Values estimated by a neural network for possibly hypothetical materials:

Compound; Symmetry; Functional; Estimated band gap [eV]
orthorhombic Ba₃IrZn₂; Pnma, no. 62; ML-HSE06; 0.00
orthorhombic BaCuHgO₃; Cmcm, no. 63; ML-HSE06; 2.73